| crystal | space group | case | method | remark | result |
|---|---|---|---|---|---|
| Ba2Zr15Ni16Sn14As | R3m | - | ML-DFT (r2SCAN) | - | estimated band gap 0.00 eV |
| KMo$_{2}$O$_{2}$Cl$_{7}$ | C2/c | Mo vacancy migration, ion charge: 2, path: the easiest | ML-HSE06 on a learned potential's paths | - | migration barrier 1.46 eV |
| FePd$_{5}$Al$_{2}$ | C2 | - | ML-DFT (r2SCAN) | - | plasma frequency 3.69 eV |
| C$_{4}$H$_{3}$CuS$_{2}$N$_{2}$ | P2$_{1}$2$_{1}$2$_{1}$ | - | ML-hybrid DFT (HSE06) | - | estimated band gap 2.58 eV |
| Ir$_{2}$Ti$_{2}$O$_{7}$ | Fd$\bar{3}$m | - | ML-DFT (r2SCAN) | - | bulk modulus 276 GPa |
| FeGe on AlGaN2(000-1) | - | - | ML-DFT (r2SCAN) | - | interface energy 2.24 J/m² |
| ScPt | P4/mmm | - | ML-DFT (PBEsol) | - | phonon-limited resistivity at 300 K 10.7 μΩ cm |
| VN(100)/single-layer SnS | - | - | ML-r2SCAN+rVV10 with HSE06 band edges | this method failed a lab check | electron barrier 0.60 eV |
| PtPd$_{4}$Zn$_{5}$ | P4/mmm | - | ML-DFT (r2SCAN) | - | bulk modulus 168 GPa |
| CeAgSi2 | Cmcm | (010) surface | ML-DFT (r2SCAN) | - | work function 4.06 eV |
| CdZnCo2F8 | Cmmm | - | ML-r2SCAN+U | - | formation energy -2.43 eV per atom |
| HfSiO4 | I41/a | interstitial H | an ML model of the study of a defect (r2SCAN, against HSE06's band edges) | further charges may be stable | defect's formation energy in mid-gap, under the growth that favours it 1.84 eV |